| crystal | symmetry | system | method | remark | result |
|---|---|---|---|---|---|
| ordered In$_{0.5}$Al$_{0.5}$As | No. 115 | Zr dopant on an In site (Zr$_{In}$) | an ML model of the study of a defect (r2SCAN+rVV10, against HSE06's band edges) | further charges may be stable | ΔH$_f$ of the defect at E$_F$ = E$_{VBM}$ + E$_g$/2 in its most favorable growth limit 1.88 eV |
| Sr7Sn2GeI14O48 | P21 | - | ML-HSE06 | - | estimated band gap 4.60 eV |
| LiNbO$_3$(11$\bar{2}$0) [R3c]/SiO$_2$(110) [I$\bar{4}$2d] | - | - | ML-r2SCAN+rVV10 with HSE06 band edges | - | valence band lineup (film measured from the substrate) 0.71 eV |
| Ca2 Mg1 S6 U1 | No. 14 | - | ML-r2SCAN+rVV10 | - | effective mass of electrons 16.2 m0 |